Machine-learning estimates, not calculations

Task: estimate the ML-predicted r2SCAN+rVV10 result for MoP (10-10) on an IrF3 (10-11) substrate (remark: this method failed a lab check: work of separation).
Answer: work of separation 2 J/m²

Q: What does ML-predicted r2SCAN+rVV10 give for Fm-3m LiBr(110) on Pm-3m KMgH3(100)?
A: The work of separation is 0.4 J/m².

Q: What does ML-predicted r2SCAN+rVV10 give for Pm-3n W(111) on P63/mmc Pr(0001)?
A: The work of separation is 3.6 J/m².

Task: estimate the ML-predicted r2SCAN+rVV10 result for P42/nmc ZrO2(101) on Pa-3 ZnSe2(110).
Answer: work of separation 0.7 J/m²